Machine-learning estimates, not calculations

tetragonal AlGaAs₂ (100) [zincblende (110)] with an orthorhombic Cu₃Ge (100) overlayer by ML-r2SCAN+rVV10 (remark: this method failed a lab check: work of separation) => work of separation W_sep 1.25 J m-2
cubic TiPtSn (110) with a cubic CoSi₂ (110) overlayer by ML-r2SCAN+rVV10 (remark: this method failed a lab check: work of separation) => work of separation W_sep 3.13 J m-2
Al(111) on HfO2(210) (polar orthorhombic hafnia structure) by ML-r2SCAN+rVV10 (remark: this method failed a lab check: a work of adhesion's change between two substrates) => work of separation W_sep 1.27 J m-2
trigonal ThCu₂P₂ (10-11) with a hexagonal Ru (0001) overlayer by ML-r2SCAN+rVV10 (remark: this method failed a lab check: work of separation) => work of separation W_sep 2.87 J m-2
Imm2 Cu2SnTe3(010) on Fd-3m YNi2(100) by ML-r2SCAN+rVV10 => work of separation W_sep 2.55 J m-2
tetragonal Ba₂CaWO₆ (112) with a cubic CdS (110) overlayer by ML-r2SCAN+rVV10 => work of separation W_sep 0.78 J m-2
rhombohedral Bi₂Te₃ (0001) with a monoclinic YNbO₄ (010) overlayer by ML-r2SCAN+rVV10 => work of separation W_sep 0.26 J m-2
zircon-type HfSiO₄ (101) with a tetragonal TmOI (001) overlayer by ML-r2SCAN+rVV10 => work of separation W_sep 0.37 J m-2
B2 HoRh (110) with a tetragonal MoO₂ (101) overlayer by ML-r2SCAN+rVV10 => work of separation W_sep 2.94 J m-2
BaO-ended cubic perovskite-type BaTiO₃ (001)–Cu (001) interface by ML-r2SCAN+rVV10 (remark: this method failed a lab check: a work of adhesion's change between two substrates) => work of separation W_sep 0.68 J m-2
ferroelectric orthorhombic HfO₂ (100) with a monoclinic ScNbO₄ (010) overlayer by ML-r2SCAN+rVV10 => work of separation W_sep 2.8 J m-2
hexagonal TaS₂ (0001) with a B2 ErMg (111) overlayer by ML-r2SCAN+rVV10 => work of separation W_sep 3.05 J m-2
orthorhombic Na₂PtO₂ (010) with an orthorhombic Zr₃AlN (001) overlayer by ML-r2SCAN+rVV10 (remark: this method failed a lab check: work of separation) => work of separation W_sep 1.74 J m-2
tetragonal Sn (110) with a hexagonal MoC (10-11) overlayer by ML-r2SCAN+rVV10 => work of separation W_sep 2.44 J m-2
pyrite-type RuTe₂ (100) with a fcc Cu (111) overlayer by ML-r2SCAN+rVV10 (remark: this method failed a lab check: work of separation) => work of separation W_sep 1.61 J m-2